Estimates, from a fitted model

# ML-estimated dielectric constant ε_∞; ML-estimated formation enthalpy [eV/atom]
B2H11Li2Y, 3.0 -0.37
Ca0.92C0.08N0.8, 4.9 -0.94
Cd3Eu2Mg4Sb6, 14 -0.62
Al0.7In0.3N, 4.7 -1.14
CuErO3, 6.2 -2.35
BiTiO3, 7.0 -2.34
Sm0.026Al0.64In0.104Ga0.23N, 4.6 -1.24
AlS2Tl, 6.0 -1.02
CCa2, 8 -0.19
CrP2Se6, 9 -0.30
La0.92Y1.08O3, 4.1 -3.85
Bi9As2ClO18, 5.0 -1.34
Li2Cu0.955Fe0.03O1.8S0.2, 3.6 -1.68
In0.08Ga0.92As, 11 -0.40
Nd0.6Al0.4GaO3, 3.5 -2.98
Ho6MgSe10, 6.8 -2.02
CsF3Pd, 3.3 -2.21
Co2.1Sc0.9SbO6, 4.1 -2.06
Se4TaY, 9 -1.34
Ge2Sb2S3.6O0.4Se, 10 -0.39
Ag2FeN4O13Pd3, 4.5 -0.48
Cd3I2O2, 4.8 -1.06
Ca2LaMg4Sb5, 11 -0.88
Bi0.36Sb1.64Te3, 46 -0.13